Predictions of a model fitted to DFT for real and hypothetical materials (not calculations):

Within ML-HSE06 + spin-orbit coupling, the Al0.3125Ga0.6875As0.875P0.125/In0.0625Al0.9375As0.5Sb0.5 heterojunction on GaSb(110) (remark: this method failed a lab check) is found to have an electron barrier from the first layer into the second layer of 0.93 eV.